Approximate values from a learned model

1. La2Y4Cr9Si8 (Cmcm): ML-r2SCAN current spin polarization 1 %